# Properties predicted by machine learning

With ML-r2SCAN with hybrid band edges, we obtain for the GaN–amorphous Cu0.7Si0.3O1.3 interface (remark: a learned potential made the glass; this method failed a lab check) a conduction band offset (Cu0.7Si0.3O1.3 relative to GaN) of 1.25 eV.
With ML-HSE06+SOC, we obtain for the junction between AlxGa1−xAs (x = 0.8125) and In0.25Ga0.75As0.75P0.25 on a (001) GaAs substrate (remark: this method failed a lab check) a conduction band offset (In0.25Ga0.75As0.75P0.25 relative to Al0.8125Ga0.1875As) of -0.30 eV.